# Output of a DFT surrogate (not calculations)

Q: What does ML-r²SCAN with HSE06's shift give for a-Al–Hf–O–N (22.7 at.% Al, 19.3 at.% Hf, 29 at.% O and 29 at.% N) (remark: a learned potential made the glass; this method failed a lab check)?
A: The refractive index at 633 nm is 2.197.